Surrogate-model predictions

We ran ML-estimated r²SCAN+rVV10 on Pm-3n Cr3Si(100) on Im-3m Li(100) and found that its work of interfacial separation is 2.13 J/m².

We ran ML-estimated r²SCAN+rVV10 on RbNdSe₂(101̄4) (R3̄m)/Li₂Te(110) (Fm3̄m) and found that its work of interfacial separation is 0.46 J/m².